Values estimated by a neural network (not simulated directly)

Calculations on the junction between InxAl1−xP (x = 0.9375) and In0.25Al0.125Ga0.625As0.875P0.125, coherently strained to (110)-oriented GaAs with ML-HSE06 + SOC (remark: this method failed a lab check) yield a hole barrier from the first layer into the second of -0.3 eV.
With ML-HSE06 with spin-orbit coupling where it matters, over all directions, we obtain for Na2O7Zn6 (P42/mnm) a mean electron effective mass of 0.3 m_e.
Calculations on amorphous Fe90Mg10 oxynitride with 36% N with ML-r²SCAN with HSE06's shift (remark: a learned potential made the glass; this method failed a lab check) yield an estimated Tauc gap of 3.1 eV.
With ML-DFT-HSE06, we obtain for the (001) surface of KNH2 (Fddd) (from the bulk band edges) an ionization energy of 4.7 eV.
With ML-r²SCAN+rVV10, we obtain for a cubic barium sulfide (100)/orthorhombic gadolinium scandate (110) stack (remark: this method failed a lab check) a work of separation of 0.9 J/m².
Calculations on CaF2 (331) (Fm-3m) (from the bulk band edges) with ML-DFT-HSE06 yield an ionization energy of 8.9 eV.
With ML-r²SCAN+rVV10, we obtain for C30H28Cl2Bi4O2Pt (P-1) a mean electron effective mass of 4 m_e.
With ML-r²SCAN+rVV10, we obtain for MnP-type iridium monosilicide (010) covered by rhodium (111) (remark: this method failed a lab check) a work of separation of 4.5 J/m².
With ML-DFT-r2SCAN, we obtain for CoAl on CdTe(110) an interface energy of 1.4 J/m².
Calculations on Ni7O48Sc16V (C2/m) with ML-r²SCAN+U yield a bulk modulus of 183 GPa.
Calculations on Pt2Ag3Au2 (C2/m) with ML-DFT-r2SCAN yield an estimated band gap of 0.0 eV.
Calculations on B-type pentoxide-type niobium pentoxide (111) covered by nickel monoaluminide (110) with ML-r²SCAN+rVV10 with HSE06 band edges yield an electron barrier of 0.4 eV.
With ML-DFT-r2SCAN, we obtain for Mo and Ti on each other's sites in TiV12Mo6 (P-1) (charge: 0) an energy to exchange two nearby atoms of -0.2 eV.
Calculations on vacancy-mediated copper self-diffusion in wurtzite-stannite Cu2HgS4Si (ion charge: 1, path: the easiest) with ML-r²SCAN on a learned potential's paths yield a migration barrier of 0.8 eV.
Calculations on Cs6PtGa4S10 (Immm) (at 300 K) with ML-DFT-r2SCAN yield an isotopically pure lattice thermal conductivity of 0.5 W/(m K).
With ML-DFT-r2SCAN, we obtain for Ag2CaS4Sn (I222) an electronic permittivity of 6.3.